Surrogate-model predictions

crystal; method; remark; work of interfacial separation [J/m2]
orthorhombic MgSiN2(100) on trigonal CaZn2As2(10-11); estimated r2SCAN+rVV10; -; 1.07
hexagonal Sr(10-11) on trigonal Nd2O3(0001); estimated r2SCAN+rVV10; this method failed a lab check: work of separation; 0.78
cubic ScRh3(100) on orthorhombic CoB(210); estimated r2SCAN+rVV10; -; 4.61
trigonal PtTe2(0001) on cubic Be2C(111); estimated r2SCAN+rVV10; this method failed a lab check: work of separation; 0.47
hexagonal NbSe2(0001) on tetragonal SrAu2O4(100); estimated r2SCAN+rVV10; this method failed a lab check: work of separation; 0.69
monoclinic Ni3Sn4(20-1) on tetragonal AgLaOS(001); estimated r2SCAN+rVV10; this method failed a lab check: work of separation; 1.55
hexagonal TiB2(10-11) on orthorhombic AlTaO4(001); estimated r2SCAN+rVV10; this method failed a lab check: work of separation; 1.63
cubic VN(100) on trigonal Co2AlSi2(01-11); estimated r2SCAN+rVV10; -; 1.67
P63/mcm Sc5Ge3(10-10) on R-3m MoB2(10-14); estimated r2SCAN+rVV10; -; 3.56
tetragonal Hf3Te2(001) on rhombohedral IrF3(01-12); estimated r2SCAN+rVV10; this method failed a lab check: work of separation; 0.63
P63/mcm Ti5Si3(10-11) on Fm-3m Co(111); estimated r2SCAN+rVV10; -; 4.09
hexagonal NbAu2(10-11) on monoclinic Pt5Se4(001); estimated r2SCAN+rVV10; -; 2.01